| compound | method | remark | min(W_sep, 2γ_metal) [J/m2] |
|---|---|---|---|
| Cu(111) on B-ended YB2(0001) (aluminium diboride structure) | ML-r2SCAN+rVV10 | this method failed a lab check | 3.6 |
| Bi(0001) deposited on GaPO₄(011̄2) (berlinite structure) | ML-r2SCAN+rVV10 | this method failed a lab check | 0.35 |
| TiAl(101) deposited on TaSi₂(0001) (C40 structure) | ML-r2SCAN+rVV10 | this method failed a lab check | 4.1 |
| Pd(001) deposited on TiO₂(110) (rutile structure) | ML-r2SCAN+rVV10 | this method failed a lab check | 1.2 |
| Cr(110) on ZnTiO3(10−14) (ilmenite structure) | ML-r2SCAN+rVV10 | this method failed a lab check | 2.1 |
| TiN(001) on LiCl(110) (rock salt structure) | ML-r2SCAN+rVV10 | this method failed a lab check | 0.50 |
| Li(110) deposited on NiSi₂(111) (fluorite structure) | ML-r2SCAN+rVV10 | this method failed a lab check | 1.1 |
| Pt(111) on B-ended ZrB2(0001) (aluminium diboride structure) | ML-r2SCAN+rVV10 | this method failed a lab check | 4.2 |
| In(101) on SnO2(100) (rutile structure) | ML-r2SCAN+rVV10 | this method failed a lab check | 0.9 |
| Mo(110) on PdCoO2(01−12) (delafossite structure) | ML-r2SCAN+rVV10 | this method failed a lab check | 3.5 |
| Pb(001) on Si-ended RuSi(111) (caesium chloride structure) | ML-r2SCAN+rVV10 | this method failed a lab check | 0.9 |
| Os(0001) deposited on ZnTiO₃(101̄4) (ilmenite structure) | ML-r2SCAN+rVV10 | this method failed a lab check | 1.7 |
| Ru(0001) deposited on MoSi-ended Mo₃Si(001) (A15 structure) | ML-r2SCAN+rVV10 | this method failed a lab check | 4.6 |
| CuZn(110) deposited on RuO₂(110) (rutile structure) | ML-r2SCAN+rVV10 | this method failed a lab check | 2.1 |
| Rh(111) on NiGe(111) (MnP structure) | ML-r2SCAN+rVV10 | this method failed a lab check | 3.7 |
| Pb(111) deposited on CaMoO₄(001) (scheelite structure) | ML-r2SCAN+rVV10 | this method failed a lab check | 0.32 |